Machine-learning estimates, not calculations

Formula  Symmetry  System  Theory  Remark  Result
ZrO2  P21/c  interstitial N diffusion, monoclinic, charge +5  ML-estimated r2SCAN  -  migration barrier 1.56 eV
monoclinic HfO2  -  single Fe atom replacing Hf as a nearest neighbour of the As_O substitutional defect  ML-HSE06  shallow levels aren't counted  ε(+3/+1) − E_V 2.22 eV
zinc-blende SiC  -  O atom occupying a C site next to a Pt atom occupying a Si site  ML-HSE06  -  binding energy of the complex formed via O_C(+1) + Pt_Si(-1) → O_C–Pt_Si(0) 3.22 eV
cubic BN  -  complex of a single N vacancy and the Br-on-N substitution at nearest-neighbour separation  ML-HSE06  -  binding energy for E_F pinned at mid-gap -0.05 eV
Al2O3  -  interstitial Se atoms [+2], θ-phase  surrogate r2SCAN  -  activation energy for migration 0.6 eV